# Learned estimates of DFT results for known or invented materials (not first-principles results)

Calculations on interstitial H in Lu2O2(O2) [C2/m] with an ML model of the study of a defect (r²SCAN, against HSE06's band edges) (remark: further charges may be stable) yield a defect's formation energy in mid-gap, under the growth that favours it of 0.97 eV.
With ML-r²SCAN+rVV10 with HSE06 band edges, we obtain for the interface between Pb(111) and Zr-terminated SrZrO3(101) (orthorhombic perovskite structure) an electron barrier of 1.97 eV.
With ML-HSE, we obtain for BaCaPtO3 [#12] an electronic permittivity of 4.80.
Calculations on the a-HfO2–largely disordered Hf3Be interface with ML-r²SCAN (remark: a learned potential made the glass) yield a unrelaxed work of separation of 4.13 J/m².
With ML-r²SCAN with HSE06 band edges, we obtain for OsO2 on AlN(000-1) (remark: this method failed a lab check) an electron barrier of 3.90 eV.
With ML-r²SCAN, we obtain for Ti2RuO6 [#11] an electronic permittivity by r2SCAN of 9.4.
With ML-r²SCAN, we obtain for Ru5CuGa6 [#71] a plasma frequency of 4.10 eV.
Calculations on glassy Si-Ta-O-N (cation ratio Si:Ta = 58:42, N/(N+O) = 0.24) with ML-r²SCAN (remark: a learned potential made the glass) yield a formation energy of -2.38 eV/atom.
With ML-HSE, we obtain for the H interstitial (H_i) in Ag8GeS6 [#33] (remark: further charges may be stable) a transition level above valence band (+1/0) of 1.55 eV.
Calculations on Sr8Mg6Tl5Ga5 [#10] with ML-HSE yield a predicted band gap of 0.00 eV.
Calculations on Pb2Bi2S5 [P-3m1] with ML-r²SCAN+rVV10 yield a predicted band gap of 0.98 eV.
Calculations on Hf3ScTi2B12 [#191] with ML-r²SCAN+rVV10 yield a predicted band gap of 0.00 eV.
With ML-r²SCAN+rVV10, we obtain for the (01-14) facet of Ga2Se2S [#143] (from the bulk band edges) an ionization energy of 6.12 eV.
With ML-r²SCAN, we obtain for Sr5PbCN2O2 [#164] an energy of formation of -1.43 eV/atom.
Calculations on Ca2Ag3Ge [#69] with ML-r²SCAN yield a phonon-limited resistivity at 300 K of 29.3 μΩ cm.
Calculations on a film of tetragonal Nb5Ge3(110) on rock-salt NiO(100) with ML-r²SCAN+rVV10 (remark: this method failed a lab check) yield a work of separation of 2.73 J/m².